Formula	Symmetry	Method	Elastic stiffness constant C44 [GPa]
SrSnC	Immm	ML-r2SCAN	15.5